1. film of P6₃/mmc InGaO₃(0001) on F4̄3m ZnS(110): ML-r²SCAN+rVV10 (remark: this method failed a lab check) ideal work of separation 0.75 J/m2
2. film of Im3̄m Na(111) on P6₃/mmc SrCuAs(101̄0): ML-r²SCAN+rVV10 (remark: this method failed a lab check) ideal work of separation 0.81 J/m2
3. film of P3̄m1 TiSe₂(0001) on R3̄m GeSb₂Te₄(0001): ML-r²SCAN+rVV10 (remark: this method failed a lab check) ideal work of separation 0.29 J/m2
4. film of Im3̄m Nb(100) on I4̄ Hg₂GeSe₄(210): ML-r²SCAN+rVV10 (remark: this method failed a lab check) ideal work of separation 3.27 J/m2
5. film of Im3̄m Nb(110) on Fm3̄m Ba₂MgWO₆(111): ML-r²SCAN+rVV10 (remark: this method failed a lab check) ideal work of separation 1.33 J/m2
6. film of Fm3̄m TiN(100) on P3̄m1 SrMg₂Bi₂(101̄1): ML-r²SCAN+rVV10 (remark: this method failed a lab check) ideal work of separation 0.71 J/m2
7. P63mc BeO(0001)B on I-43d Bi4Ge3O12(100), fit 2: ML-r²SCAN+rVV10 (remark: this method failed a lab check) ideal work of separation 1.35 J/m2
8. Pm-3m BaMoO3(100) on Fm-3m CaSe(100): ML-r²SCAN+rVV10 (remark: this method failed a lab check) ideal work of separation 1.20 J/m2
9. film of C2/c SrSiO₃(111̄) on I4/mmm ZrAl₃(001): ML-r²SCAN+rVV10 (remark: this method failed a lab check) ideal work of separation 1.00 J/m2
10. I-42m Cu2ZnSiTe4(001) on F-43m HfPdSn(110): ML-r²SCAN+rVV10 (remark: this method failed a lab check) ideal work of separation 1.63 J/m2
11. film of P4/nmm ThOS(001) on Pnma ScAlO₃(100): ML-r²SCAN+rVV10 (remark: this method failed a lab check) ideal work of separation 0.97 J/m2
12. film of Pm3̄m ScF₃(110) on Cmcm VB(010): ML-r²SCAN+rVV10 (remark: this method failed a lab check) ideal work of separation 1.63 J/m2
13. film of Fm3̄m CaTe(100) on R3̄m Bi₂GeTe₄(0001): ML-r²SCAN+rVV10 (remark: this method failed a lab check) ideal work of separation 0.32 J/m2
14. Im-3m Na(111) on Fm-3m ThO2(111): ML-r²SCAN+rVV10 (remark: this method failed a lab check) ideal work of separation 0.38 J/m2
15. Fm-3m Al(110) on P63/mmc Be(10-11), fit 3: ML-r²SCAN+rVV10 (remark: this method failed a lab check) ideal work of separation 2.06 J/m2
16. film of Pca2₁ ZrO₂(110) on P4₂/mnm FeGa₃(001): ML-r²SCAN+rVV10 (remark: this method failed a lab check) ideal work of separation 1.58 J/m2
17. film of I4mm BaSrTi₂O₆(100) [perovskite (110)] on C2/m TaAs₂(201̄): ML-r²SCAN+rVV10 (remark: this method failed a lab check) ideal work of separation 1.05 J/m2
18. film of P6₃/mmc SrIn₂P₂(0001) on Ima2 Ba₂In₂O₅(100): ML-r²SCAN+rVV10 (remark: this method failed a lab check) ideal work of separation 2.33 J/m2
19. R-3m Ba3V2O8(0001) on Pbcm CaNb2O4(010): ML-r²SCAN+rVV10 (remark: this method failed a lab check) ideal work of separation 1.66 J/m2
20. film of Pmmm KAuO₂(011) on F4̄3m ZnTe(100), lattice match 2: ML-r²SCAN+rVV10 (remark: this method failed a lab check) ideal work of separation 0.64 J/m2
21. film of R3̄c Ga₂O₃(0001) on Fd3̄m Ge(100), lattice match 2: ML-r²SCAN+rVV10 (remark: this method failed a lab check) ideal work of separation 1.14 J/m2
22. film of F4̄3m YPtSb(100) on Fdd2 PtF₄(010): ML-r²SCAN+rVV10 (remark: this method failed a lab check) ideal work of separation 3.38 J/m2
23. film of Fd3̄m HfMo₂(100) on P4̄3m Cu₃NbS₄(100): ML-r²SCAN+rVV10 (remark: this method failed a lab check) ideal work of separation 2.84 J/m2
24. P41212 GeO2(001) on Pm-3m Rb3AuO(100): ML-r²SCAN+rVV10 (remark: this method failed a lab check) ideal work of separation 1.83 J/m2
25. film of Pm3̄m CsPbBr₃(110) on Ia3̄ Lu₂O₃(110): ML-r²SCAN+rVV10 (remark: this method failed a lab check) ideal work of separation 0.69 J/m2
26. film of P3̄m1 CaCd₂As₂(0001) on Fm3̄m SrS(100): ML-r²SCAN+rVV10 (remark: this method failed a lab check) ideal work of separation 0.67 J/m2
27. film of P6₃/mmc Lu(0001) on Fm3̄m TiC(100), lattice match 2: ML-r²SCAN+rVV10 (remark: this method failed a lab check) ideal work of separation 3.22 J/m2
28. film of F4̄3m AlAs(110) on I4/mmm BaO₂(001): ML-r²SCAN+rVV10 (remark: this method failed a lab check) ideal work of separation 0.66 J/m2
29. film of Im3̄m Nb(100) on Pm3̄m SrMg(100): ML-r²SCAN+rVV10 (remark: this method failed a lab check) ideal work of separation 2.28 J/m2
30. I41/amd Sn(100) on Cmc21 Ca3Ti2O7(100): ML-r²SCAN+rVV10 (remark: this method failed a lab check) ideal work of separation 0.68 J/m2
31. film of P6₃/mmc Tm(101̄0) on Fm3̄m RbBr(100): ML-r²SCAN+rVV10 (remark: this method failed a lab check) ideal work of separation 0.38 J/m2
32. film of P4₂/nmc Nb₄O₅(101) on Pa3̄ CuS₂(110): ML-r²SCAN+rVV10 (remark: this method failed a lab check) ideal work of separation 2.70 J/m2